Estimates, from a fitted model

Columns: ML-estimated band gap [eV]; ML-estimated atomic volume [Å³ per atom]
BaO0.95S0.05 = 3.92, 21.7
Al0.08Ga1.92O3 = 5.04, 10.43
K3Li3Y4Te5O24 = 4.05, 12.73
Rb3SiSn6ClO13 = 3.45, 17.18
Ga2O2.9S0.1 = 4.72, 10.77
Mn0.97Be0.03Te = 1.78, 26.5
O6Pb2PrRu = 0.91, 14.57
Li2Ga2SiS6 = 4.07, 20.4